Estimates for ideal, clean interfaces

Q: What does ML-r²SCAN+rVV10 give for Fm-3m TiN(100) on Cmcm KCuO2(010) (remark: this method failed a lab check: work of separation)?
A: The work of separation is 0.3 J/m².

Q: What does ML-r²SCAN+rVV10 give for P-3m1 HfS2(0001) on Cmc21 Ag2GeS3(100)?
A: The work of separation is 0.3 J/m².

Q: What does ML-r²SCAN+rVV10 give for a VNi₃(112) (I4/mmm)/Be(10-10) (P6₃/mmc) junction?
A: The work of separation is 4.9 J/m².

Q: What does ML-r²SCAN+rVV10 give for a V₂C(111) (Pbcn)/Ca₂SnO₄(111) (Pbam) junction (remark: this method failed a lab check: work of separation)?
A: The work of separation is 2.7 J/m².

Task: estimate the ML-r²SCAN+rVV10 result for a Pd₂Si(0001) (P-62m)/TaO₂(100) (P4₂/mnm) junction.
Answer: work of separation 1.3 J/m²

Q: What does ML-r²SCAN+rVV10 give for Pnma ZrGe(110) on P-6m2 ZrTe(10-10)?
A: The work of separation is 1 J/m².

Q: What does ML-r²SCAN+rVV10 give for a Mo(100) (Im-3m)/TaO₂(110) (P4₂/mnm) junction?
A: The work of separation is 2.6 J/m².

Q: What does ML-r²SCAN+rVV10 give for La(001) on a Na₂O(111) substrate (remark: this method failed a lab check: a work of adhesion's change between two substrates)?
A: The work of separation is 0.9 J/m².

Q: What does ML-r²SCAN+rVV10 give for a NbAs₂(10-1) (C2/m)/BaAgP(10-10) (P6₃/mmc) junction (remark: this method failed a lab check: work of separation)?
A: The work of separation is 1.1 J/m².

Task: estimate the ML-r²SCAN+rVV10 result for Cmcm ZrSi2(001) on Fd-3m LuRh2(100).
Answer: work of separation 3.7 J/m²

Task: estimate the ML-r²SCAN+rVV10 result for an AlO₂H(100) (Pnma)/BaZnF₄(010) (Cmc2₁) junction.
Answer: work of separation 0.9 J/m²

Task: estimate the ML-r²SCAN+rVV10 result for Fm-3m Al(100) on Pnma ZrGe(010).
Answer: work of separation 2.2 J/m²

Task: estimate the ML-r²SCAN+rVV10 result for a ScGe(010) (Cmcm)/ZrSi₂(021) (Cmcm) junction.
Answer: work of separation 2 J/m²

Task: estimate the ML-r²SCAN+rVV10 result for a Mo₃B₂(110) (P4/mbm)/Cu(110) (Fm-3m) junction.
Answer: work of separation 4 J/m²

Q: What does ML-r²SCAN+rVV10 give for Cmcm Pd3S(001) on Fd-3m La2Zr2O7(110) (remark: this method failed a lab check: work of separation)?
A: The work of separation is 0.9 J/m².

Task: estimate the ML-r²SCAN+rVV10 result for a Be(0001) (P6₃/mmc)/Ba₃Nb₂O₈(0001) (R-3m) junction (remark: this method failed a lab check: work of separation).
Answer: work of separation 0.4 J/m²

Q: What does ML-r²SCAN+rVV10 give for I4/mmm Sr3Ti2O7(001) on P63mc PbI2(0001) [4H polytype]?
A: The work of separation is 0.3 J/m².

Q: What does ML-r²SCAN+rVV10 give for a Mo(110) (Im-3m)/CoAl(111) (Pm-3m) junction?
A: The work of separation is 5 J/m².

Q: What does ML-r²SCAN+rVV10 give for a Na(111) (Im-3m)/ScAl₃(110) (Pm-3m) junction?
A: The work of separation is 0.9 J/m².

Q: What does ML-r²SCAN+rVV10 give for a TiSe₂(0001) (P-3m1)/Ba₂BiSbO₆(01-12) (R-3) junction (remark: this method failed a lab check: work of separation)?
A: The work of separation is 0.4 J/m².

Task: estimate the ML-r²SCAN+rVV10 result for a ZnSnF₆(01-12) (R-3)/MgTiO₃(01-12) (R-3) junction.
Answer: work of separation 1.2 J/m²

Q: What does ML-r²SCAN+rVV10 give for an YB₄(100) (P4/mbm)/Dy(0001) (P6₃/mmc) junction?
A: The work of separation is 3 J/m².

Task: estimate the ML-r²SCAN+rVV10 result for R32 Ni3Se2(10-11) on P63/mmc Zr(10-11).
Answer: work of separation 3.2 J/m²

Task: estimate the ML-r²SCAN+rVV10 result for Pm-3m LaSn3(100) on P-3m1 BaMg2Sb2(10-11) (remark: this method failed a lab check: work of separation).
Answer: work of separation 1 J/m²